Estimates for ideal, clean interfaces

When P42/mnm MoO2(001) on R-3m Pt3Te4(0001) is calculated with surrogate r²SCAN+rVV10, the interface separation energy is 0.94 J m-2.